Estimated by a model fitted to DFT

* NbN (100) [Fm$\bar{3}$m]/Pr (0001) [P6$_3$/mmc] interface: surrogate r2SCAN+rVV10 ideal work of separation 2.26 J/m²